Predictions of a model fitted to DFT for possibly hypothetical materials:

[ML-DFT-r2SCAN] YNb₄W₂Zn [P4̄, #81]: cohesion energy = 5.89 eV atom⁻¹
[ML-DFT-r2SCAN] Pt2PdGe [Cmcm]: rms band velocity at the Fermi level = 6.04 ×10⁵ m/s
[ML-DFT-r2SCAN] CaCrRuP₂ [I4̄m2, #119]: elastic constant C33 = 134 GPa
[ML-DFT-r2SCAN] Mg2PdAl3 [R-3m]: real part of the dielectric function at 633 nm = -17.6
[ML-DFT-r2SCAN] Mg5Ge [Cmmm]: modulus of hydrostatic compression = 46 GPa
[ML-r²SCAN+U+rVV10] CoCrCl6 [C2]: molecular-field ordering temperature = 18.5 K
[ML-r²SCAN+rVV10] ZrTe₃(001) on top of LaPd₃(111), lattice match 3: shortest nearest-neighbour distance across the interface = 2.68 angstrom
[ML-DFT-r2SCAN] BaSiAlSn₂ [I4̄m2, #119]: lowest plasma frequency ωp = 1.84 eV